Estimates, from a fitted model

# ML-estimated volume per atom V₀ [Å³]; ML-estimated shear modulus [gigapascals]; ML-estimated Young's modulus [GPa]; ML-estimated thermal conductivity [W/m·K]; ML-estimated Debye temperature [K]
AlSiPt | 15.87 51 140 36.4 310
SrYAgSe3 | 25.3 26.6 68 1.14 230
GeH6C2CrCl3O | 14.68 6.0 15 1.40 210
Cs5Mo8PH6Se32 | 27.1 7.6 19 0.84 140
C7Li5Cl2O2Re (P21/m) | 14.87 14.7 36 2.14 290
Dy6SnTe2 | 28.3 30.9 80 4.15 200
K2H6TeSO10 | 11.85 13.2 34 0.94 310
Na3CrC2FO6 (Fd-3) | 11.94 27.6 68 1.77 440
C8H5Fe2O6Se2 | 14.24 9.1 24 2.97 250
Ba(PtS)2 | 21.9 21.0 56 7.4 180
BaCsYSe3 | 33.7 19.1 48 1.25 190
Cs3Au2Cl5 | 34.5 4.31 11 0.441 97
Sr2Ga2SiH2O8 | 12.38 39.8 100 1.87 420
La2Al | 30.4 20.3 54 5.7 190
LiAlH4O4 | 8.59 24.3 62 3.24 530
K2Al2N2O7 | 15.70 15.6 41 2.10 340
TbBiAu2 | 22.6 23.1 65 23.3 150
LiZnP2H5C2O6 | 10.14 17.6 44 1.33 390
Sr2CeS4 | 26.1 27.5 71 1.42 280
Sr3Er2Cr4Si3O18 | 11.66 79 190 2.36 540
Lu0.15Tm1.85Co2Pb | 20.1 38.9 100 7.1 220
KBPb2O6 | 14.37 35.5 90 2.46 290
Na13NdSi3Se14 | 25.6 11.8 30 0.71 210
SrZnSi | 24.2 39.2 90 4.41 340